Surrogate-model predictions for real and hypothetical materials:

With ML-r2SCAN+U, we obtain for CrLiK2F6 [R-3m] (remark: without LO-TO splitting) a highest zone-center phonon of 602 cm-1.
Calculations on the GaSb0.5As0.5/Hg0.3125Cd0.6875Se0.125Te0.875 heterojunction on GaSb(110) with ML-HSE06+SOC (remark: this method failed a lab check) yield a hole barrier from the first layer into the second of 0.14 eV.
Calculations on ZrRhIrAl [F-43m] with ML-r²SCAN yield a plasma frequency of 4.34 eV.
Calculations on a Sc-for-Si substitution in GeSiS4 [I-4] (in the growth regime where the defect forms most readily) with ML-r2SCAN with HSE06 band edges (remark: further charges may be stable) yield a formation energy with Fermi level in mid gap of 1.29 eV.
With ML-r²SCAN, we obtain for the (201) surface of MgOSi [Pnma] a surface energy of 0.82 J/m2.
With ML-r²SCAN, we obtain for the crystalline Nb3VC4/hafnium oxide interface (remark: a learned potential made the glass) a unrelaxed work of separation of 1.47 J/m².
Calculations on 2L-LaPSe4 with ML-r2SCAN+rVV10 (remark: this method failed a lab check) yield a work of separation of 0.251 J/m².
With ML-r2SCAN+rVV10, we obtain for amorphous Hf63W25H12 at 2.227 g/cm³ (remark: a learned potential made the glass) a Young's modulus of 115 GPa.
Calculations on a neutral O vacancy defect in Pa4Cu2O11 [C2221] (O-rich growth conditions) with ML-r2SCAN+U yield a formation energy of 4.67 eV.
With ML-r²SCAN, we obtain for amorphous Zn48Cu44La8 oxide (remark: a learned potential made the glass) a static dielectric constant of 14.3.
With ML-r2SCAN+D3, we obtain for Ga11Si6As17Te66 glass (remark: a learned potential made the glass) a formation energy of -0.01 eV/atom.
Calculations on amorphous Co85P11K4 with ML-r²SCAN (remark: a learned potential made the glass) yield a formation energy of 0.03 eV/atom.
With ML-r²SCAN, we obtain for Tm2CaH8 [P4] a hole mass of 0.60 m_e.
Calculations on Cu2GaZnAl2Be6S12 [P21/c] (temperature: 300) with ML-r²SCAN yield a mean lattice thermal conductivity with one isotope of each element at 300 K by the Boltzmann equation in r2SCAN of 5.2 W/(m K).
With ML-r2SCAN+rVV10, we obtain for HfNiBeSe4 [P3m1] a formation energy of -0.94 eV/atom.
Calculations on monolayer MoSSe (Se side down) on Al(100) with ML-r2SCAN+rVV10 with HSE06 band edges (remark: this method failed a lab check) yield an electron barrier of 0.85 eV.